# Output of a DFT surrogate for real and hypothetical materials

Calculations on the SrHfO$_3$–LaGa$_x$Sc$_{1-x}$O$_3$ (x = 0.5) heterointerface, strained to LaScO$_3$ (001) with an ML model of a dielectric-dependent hybrid+SOC (remark: this method failed a lab check) yield a conduction band discontinuity ΔE$_c$ (positive if higher in LaGa$_{0.5}$Sc$_{0.5}$O$_3$) of 0.51 eV.
With an ML model of a dielectric-dependent hybrid+SOC, we obtain for PbTiO3/Sr0.5Pb0.5SnO3 on LSAT(001) (remark: this method failed a lab check) a conduction band discontinuity ΔE$_c$ (positive if higher in Sr$_{0.5}$Pb$_{0.5}$SnO$_3$) of 0.54 eV.